Machine-learning estimates, not calculations

Calculations on F on N's site next to Sn on Ga's site in wurtzite GaN [P63mc] with surrogate HSE06 (remark: shallow levels aren't counted) yield a +3/+1 level below the conduction band minimum of 1.76 eV.